| compound | space group | system | theory | surface formation energy [J/m²] |
|---|---|---|---|---|
| PdSr2 | No. 139 | (1 0 4) surface plane | ML-r2SCAN+rVV10 | 0.5 |